Formula; Space group; Functional; Shear modulus [GPa]
RbHgF8; I4/m; ML-r2SCAN+D4; 6.8
C26H12N4S2; P-1; ML-r2SCAN+rVV10; 6.2
orthorhombic Ti2O3F2; Cmmm, no. 65; ML-r2SCAN+U; 77
HfZrMn2Ge4; Cmcm; ML-r2SCAN; 72
orthorhombic V3Rh2Ir; Cmmm, no. 65; ML-r2SCAN; 116
ScZr2O3; Immm; ML-PBEsol; 104
trigonal Nb3Mn8Ir; P3m1, no. 156; ML-r2SCAN; 93
trigonal NMgBi2Zn2; P-3m1, no. 164; ML-r2SCAN; 15.7
orthorhombic Ti3SeO5; Pmn2_1, no. 31; ML-r2SCAN+rVV10; 50
orthorhombic CsLiTa4Mn4S16; Cmcm, no. 63; ML-r2SCAN; 15.4
triclinic C5H6N3Br; P-1, no. 2; ML-r2SCAN+rVV10; 5.5
orthorhombic RhPd3Tc2; Pmc2_1, no. 26; ML-r2SCAN; 94